Surrogate-model predictions

formula & method & remark & separation work [J/m2] \\
\hline
hexagonal Cd(10-10)/chalcopyrite MgGeAs2(100) & ML-estimated r2SCAN+rVV10 & this method failed a lab check: work of separation & 1.05 \\
kesterite Cu2ZnSnS4(001)/tetragonal BaWO4(112) & ML-estimated r2SCAN+rVV10 & - & 0.75 \\